Estimates, from a fitted model

ML-estimated index of refraction:
Li2NaAlF6 1.36
CaEuCoO4 (#139) 2.31
Ca2H4CuAs2O10 1.71
Ca3CrO6 2.08
GeO 2.45
Zn2SiGe2O8 (P-1) 1.76
Zr0.79Y0.21O1.893 2.12
Ca0.98Gd0.02F2.0122 1.43
Cs2WO4 1.66
NaTbCr2H2CO7 1.89
CaFe0.85Mn0.15O2 2.10
Mg4V2Sn3O15 1.90
Sm2MoO6 2.12
Cs2.07Pr0.8Y0.2Ag0.928Cl6 (R-3) 1.72
Ni2TiH2O5 (#44) 2.12
CuH4Sr2(ClO2)2 1.71
Sr2Fe2Sb4Mo2O17 2.17
MoH8N2O4 1.67
PrZn4As3O7 2.17
KGa(SeO4)2 1.66
K0.2Rb0.8Sb5O8 2.06
Cs2F15HfLa3 1.51
H2MoO4 1.87
NaCu(RuO3)(OH) 2.50
SnH8N2F6 1.44
Bi6WO12 (#148) 2.56
Na4IBr3O12 1.67
La3Pb10Br3O13 2.33
Sn0.9Ge0.1Se 4.37
Sr3In2As4 3.30
Br2S (#205) 2.22
Mg0.1Cu0.4Zn0.5Fe1.8Al0.2O4 2.33